Machine-learning estimates, not calculations

ML-predicted r2SCAN+rVV10 run on Fd-3m LiGa(111) on Fm-3m InTe(111) finished: work of separation = 1.2 J/m²
ML-predicted r2SCAN+rVV10 run on La(001) on BaO(001) (rock salt structure) (remark: this method failed a lab check: a work of adhesion's change between two substrates) finished: work of separation = 1 J/m²